Estimated by a model fitted to DFT

Crystal & Theory & Remark & Work of separation [J/m²] \\
\hline
P-3m1 Ni2In3(10-10) on Fm-3m TiN(100) & ML-predicted r²SCAN+rVV10 & - & 1.4 \\
F-43m AlP(110) on P-421m BaTe3(100) & ML-predicted r²SCAN+rVV10 & - & 0.43 \\
cubic ZrO$_2$(110)/orthorhombic BaMgF$_4$(010) junction & ML-predicted r²SCAN+rVV10 & - & 0.91 \\
rhombohedral Ni$_3$Se$_2$(01$\bar{1}$2)/TiSi$_2$(010) (Fddd) junction & ML-predicted r²SCAN+rVV10 & - & 2.55 \\
fcc Cu(110)/tetragonal Rb$_2$CaH$_4$(001) junction & ML-predicted r²SCAN+rVV10 & this method failed a lab check: work of separation & 0.82 \\
cubic Ir$_3$Ge$_7$(110)/orthorhombic Cu$_2$GeTe$_3$(121) junction & ML-predicted r²SCAN+rVV10 & - & 1.46 \\
cubic ZrN(100)/orthorhombic RuSb$_2$(101) junction & ML-predicted r²SCAN+rVV10 & this method failed a lab check: work of separation & 1.96 \\
Pb(001) on Na2O(110) (antifluorite structure) & ML-predicted r²SCAN+rVV10 & this method failed a lab check: a work of adhesion's change between two substrates & 0.66 \\